Neural-network predictions for possibly hypothetical materials:

monoclinic C7H5ClO2Os (space group P2_1/c, #14) / ML-r2SCAN+rVV10 / electron band mass: 5.1 m₀
monoclinic WMoDyLiO8 (space group C2/c, #15) / ML-r2SCAN / electron band mass: 4.7 m₀
TiCrTeO6 (space group P-31c) / ML-r2SCAN / electron band mass: 1.73 m₀
BaTiGeSi2O9 (space group Ama2) / ML-r2SCAN / electron band mass: 8.8 m₀
Rb2KAlCl6 (space group Fm-3m) / ML-r2SCAN+rVV10 / electron band mass: 0.44 m₀
NiRh2F11 (space group Iba2) / ML-r2SCAN+U+rVV10 / electron band mass: 15.1 m₀
Fr2SnSe2 (space group Immm) / ML-r2SCAN+rVV10 / electron band mass: 0.59 m₀
cubic OsYNaH6 (space group F-43m, #216) / ML-r2SCAN / electron band mass: 0.73 m₀
monoclinic V2HfRb2S9O3 (space group C2/m, #12) / ML-r2SCAN+rVV10 / electron band mass: 7.7 m₀
cubic Sc3TmO6 (space group F-43m, #216) / ML-r2SCAN / electron band mass: 1.18 m₀
triclinic Ag4NbTa2SbO12 (space group P-1, #2) / ML-r2SCAN+rVV10 / electron band mass: 0.55 m₀
SrFeGe2S6 (space group C2/c) / ML-r2SCAN+rVV10 / electron band mass: 3.4 m₀
monoclinic WP4O12 (space group C2/c, #15) / ML-r2SCAN+U / electron band mass: 19.7 m₀
Tl3CrS3 (space group R-3m) / ML-r2SCAN+rVV10 / electron band mass: 0.47 m₀
triclinic C14H12BBrF4O2 (space group P-1, #2) / ML-r2SCAN+rVV10 / electron band mass: 6.6 m₀
monoclinic In3ScTl4S8 (space group Cc, #9) / ML-r2SCAN / electron band mass: 0.74 m₀